Estimates, from a fitted model

compound | ML-estimated band gap [eV]
indium molybdenum oxide (In2Mo3O12) | 3.91
Tl0.94In0.9Sn0.06Se2 | 1.53
TbN0.75As0.25 (space group Fm-3m) | 0.92
Al0.78B0.22N | 5.95
AlN3SrZn2 | 2.48
tin indium oxide (Sn0.1In1.9O3) (space group No. 206) | 3.52
SnH5CI1.36Br1.64N2 | 1.94
Cs0.9Rb0.1PdAsS3 | 1.76
C2CdN2S2 | 4.04
Zn0.9Li0.1O | 3.31
potassium samarium tin sulfide (KSmSnS4) | 2.49
BiI3O2Pd2 | 1.08
AgGeLaS4 | 2.85
indium potassium sulfide (In2K2S5) | 2.68
aluminum indium arsenide (Al0.44In0.56As) | 1.42
PbBr1.9Cl0.1 | 3.73